Estimates for ideal, clean interfaces

Compound	Theory	Remark	Result
La2Si2O7(011) on top of Bi2SiO5(110)	ML-r²SCAN+rVV10	-	separation work 1.6 J m⁻²
Na(110) on Zr-ended SrZrO3(010) (orthorhombic perovskite structure)	ML-r²SCAN+rVV10	this method failed a lab check: a work of adhesion's change between two substrates	ideal work of separation (W_sep) 0.7 J m⁻²